Surrogate-model predictions

| formula | theory | remark | result |
|---|---|---|---|
| In4Sn3O12(100) (P-1)/CuAlS2(110) (I-42d) | surrogate r2SCAN+rVV10 | - | work of interfacial separation 1 J/m2 |
| P-62m Pd2Ge(11-21) on Fm-3m Pt(111) | surrogate r2SCAN+rVV10 | - | work of interfacial separation 3.5 J/m2 |
| CoSi2(110) (Fm-3m)/ScSi(010) (Cmcm) | surrogate r2SCAN+rVV10 | - | work of interfacial separation 2.6 J/m2 |
| Sc5Si3(0001) (P63/mcm)/Nb(111) (Im-3m) | surrogate r2SCAN+rVV10 | - | work of interfacial separation 3.7 J/m2 |
| MgTe2(100) (Pa-3)/YN(100) (Fm-3m) | surrogate r2SCAN+rVV10 | - | work of interfacial separation 0.6 J/m2 |
| PrH2(110) (Fm-3m)/Ca3WO6(001) (P21/c) | surrogate r2SCAN+rVV10 | this method failed a lab check: work of separation | work of interfacial separation 1.4 J/m2 |
| Pmn21 WTe2(001) on Cmcm CaSO4(001) | surrogate r2SCAN+rVV10 | this method failed a lab check: work of separation | work of interfacial separation 0.2 J/m2 |
| Cmce Ga(100) on I-42d AgAlTe2(101) | surrogate r2SCAN+rVV10 | this method failed a lab check: work of separation | work of interfacial separation 0.6 J/m2 |
| TiN(100) (Fm-3m)/Co(100) (Fm-3m) | surrogate r2SCAN+rVV10 | - | work of interfacial separation 2.6 J/m2 |
| AlInN2(010) (Pmc21) [wurtzite (10-10)]/BaNiO3(10-10) (P63/mmc) | surrogate r2SCAN+rVV10 | - | work of interfacial separation 1.5 J/m2 |
| CuAl(001) (C2/m)/YSi2(10-10) (P6/mmm) | surrogate r2SCAN+rVV10 | - | work of interfacial separation 3.1 J/m2 |
| Hf3Al3C5(0001) (P63/mmc)/SnWO4(010) (Pnna) | surrogate r2SCAN+rVV10 | this method failed a lab check: work of separation | work of interfacial separation 1.4 J/m2 |
| P4/mmm CoPt(001) on P4/nmm HfSiS(001) | surrogate r2SCAN+rVV10 | - | work of interfacial separation 2.1 J/m2 |
| Cu(110) (Fm-3m)/TaSb2(20-1) (C2/m) | surrogate r2SCAN+rVV10 | - | work of interfacial separation 2.2 J/m2 |
| BiNbO4(010) (Pnna)/CdS(110) (F-43m) | surrogate r2SCAN+rVV10 | - | work of interfacial separation 0.5 J/m2 |
| TiSi2(111) (Fddd)/OsP2(010) (Pnnm) | surrogate r2SCAN+rVV10 | this method failed a lab check: work of separation | work of interfacial separation 2.3 J/m2 |
| CuAu(101)/zinc blende-structured SiC(110) stack | surrogate r2SCAN+rVV10 | this method failed its lab check | work of separation (WoS) 2.5 J/m2 |
| NbFeSb(110) (F-43m)/Si2CN4(100) (Aea2) | surrogate r2SCAN+rVV10 | - | work of interfacial separation 1.7 J/m2 |
| Pt3Sn(111)/Ta2Si(112) stack | surrogate r2SCAN+rVV10 | this method has passed no lab check, and failed one on pairs that react | work of separation (WoS) 3.9 J/m2 |
| Ti5Si3(0001) (P63/mcm)/YPt2(100) (Fd-3m) | surrogate r2SCAN+rVV10 | - | work of interfacial separation 3.6 J/m2 |
| Fm-3m HoTe(100) on Pnma NiSi(111) | surrogate r2SCAN+rVV10 | - | work of interfacial separation 2 J/m2 |
| BaSrTi2O6(110) (I4mm) [perovskite (100)]/ZnGeP2(100) (I-42d) | surrogate r2SCAN+rVV10 | - | work of interfacial separation 1.1 J/m2 |
| Pt3Sn(111)/WSi-terminated W5Si3(110) stack | surrogate r2SCAN+rVV10 | this method has passed no lab check, and failed one on pairs that react | work of separation (WoS) 4 J/m2 |
| Ba2CaWO6(001) (I4/m)/ZnSe(100) (F-43m) | surrogate r2SCAN+rVV10 | - | work of interfacial separation 1.3 J/m2 |